Output of a DFT surrogate (not first-principles results):

ML-r²SCAN+rVV10 run on amorphous 72.6HfO2·18.5Sc2O3·8.9Al2O3 (remark: a learned potential made the glass) finished: mass density (ρ) = 7.32 g cm⁻³
ML-r²SCAN+rVV10 run on amorphous Si0.88Al0.12O1.094N0.564 (remark: a learned potential made the glass) finished: mass density (ρ) = 2.64 g cm⁻³
ML-r²SCAN+rVV10 run on amorphous Si41Se29S30 (remark: a learned potential made the glass) finished: mass density (ρ) = 2.56 g cm⁻³
ML-r²SCAN+rVV10 run on amorphous 91ZrO2·9SiO2 (remark: a learned potential made the glass) finished: mass density (ρ) = 5.25 g cm⁻³
ML-r²SCAN+rVV10 run on amorphous 66ZrO2·30SiO2·4HfO2 (remark: a learned potential made the glass) finished: mass density (ρ) = 4.68 g cm⁻³
ML-r²SCAN+rVV10 run on amorphous Si78La12Zr10 oxide (remark: a learned potential made the glass) finished: mass density (ρ) = 3.06 g cm⁻³
ML-r²SCAN+rVV10 run on amorphous Ge14Sb19Te44Se23 (remark: a learned potential made the glass) finished: mass density (ρ) = 5.33 g cm⁻³
ML-r²SCAN+rVV10 run on amorphous Ti53Hf30Nb17 oxide (remark: a learned potential made the glass) finished: mass density (ρ) = 5.76 g cm⁻³
ML-r²SCAN+rVV10 run on amorphous Mo45Zr38Hf17 oxide (remark: a learned potential made the glass) finished: mass density (ρ) = 5.77 g cm⁻³
ML-r²SCAN+rVV10 run on amorphous As12P38Te50 (remark: a learned potential made the glass) finished: mass density (ρ) = 4.81 g cm⁻³
ML-r²SCAN run on amorphous B52P34Cu14 (remark: a learned potential made the glass) finished: mass density (ρ) = 4.44 g cm⁻³
ML-r²SCAN+rVV10 run on amorphous Ge35Si30Se20S15 (remark: a learned potential made the glass) finished: mass density (ρ) = 3.76 g cm⁻³
ML-r²SCAN+rVV10 run on amorphous B79Fe21 oxide (remark: a learned potential made the glass) finished: mass density (ρ) = 2.46 g cm⁻³
ML-r²SCAN+rVV10 run on amorphous 58.7Ga2O3·20.6SnO2·20.6MgO (remark: a learned potential made the glass) finished: mass density (ρ) = 5.28 g cm⁻³
ML-r²SCAN+rVV10 run on amorphous Zr45Cu29Pb26 oxide (remark: a learned potential made the glass) finished: mass density (ρ) = 6.33 g cm⁻³
ML-r²SCAN+rVV10 run on amorphous 57.1SiO2·24.2B2O3·18.6BaO (remark: a learned potential made the glass) finished: mass density (ρ) = 2.81 g cm⁻³
ML-r²SCAN+rVV10 run on amorphous Si26Ge30Te24Se20 (remark: a learned potential made the glass) finished: mass density (ρ) = 4.41 g cm⁻³
ML-r²SCAN run on amorphous W82Hf18 (remark: a learned potential made the glass) finished: mass density (ρ) = 16.64 g cm⁻³
ML-r²SCAN+rVV10 run on amorphous Ga4Ge18Te66Se12 (remark: a learned potential made the glass) finished: mass density (ρ) = 5.29 g cm⁻³
ML-r²SCAN+rVV10 run on amorphous Al68Sc17Si8Ba7 oxide (remark: a learned potential made the glass) finished: mass density (ρ) = 3.39 g cm⁻³
ML-r²SCAN+rVV10 run on amorphous 52Al2O3·48Ga2O3 (remark: a learned potential made the glass) finished: mass density (ρ) = 4.19 g cm⁻³
ML-r²SCAN+rVV10 run on amorphous 71.8SiO2·22.4B2O3·5.8P2O5 (remark: a learned potential made the glass) finished: mass density (ρ) = 2.11 g cm⁻³
ML-r²SCAN+rVV10 run on amorphous 54Al2O3·24B2O3·22Y2O3 (remark: a learned potential made the glass) finished: mass density (ρ) = 3.47 g cm⁻³
ML-r²SCAN run on amorphous Ba60Co31Pd9 (remark: a learned potential made the glass) finished: mass density (ρ) = 5.06 g cm⁻³
ML-r²SCAN+rVV10 run on amorphous 44.9Al2O3·55.1SnO2 (remark: a learned potential made the glass) finished: mass density (ρ) = 4.81 g cm⁻³
ML-r²SCAN+rVV10 run on amorphous 84.6SiO2·9.9Y2O3·5.5SrO (remark: a learned potential made the glass) finished: mass density (ρ) = 2.93 g cm⁻³
ML-r²SCAN+rVV10 run on amorphous 78.8TiO2·21.2Li2O (remark: a learned potential made the glass) finished: mass density (ρ) = 3.58 g cm⁻³
ML-r²SCAN+rVV10 run on amorphous 50.8SiO2·13In2O3·20.3ZnO·15.8SnO2 (remark: a learned potential made the glass) finished: mass density (ρ) = 4.46 g cm⁻³
ML-r²SCAN+rVV10 run on amorphous As61Si8Sr31 (remark: a learned potential made the glass) finished: mass density (ρ) = 4.49 g cm⁻³
ML-r²SCAN+rVV10 run on amorphous Sn52Si31W11Hf6 oxide (remark: a learned potential made the glass) finished: mass density (ρ) = 5.29 g cm⁻³
ML-r²SCAN run on amorphous Hf57Co26Ta17 (remark: a learned potential made the glass) finished: mass density (ρ) = 13.71 g cm⁻³
ML-r²SCAN run on amorphous Co34Cu28Ca19B19 (remark: a learned potential made the glass) finished: mass density (ρ) = 5.69 g cm⁻³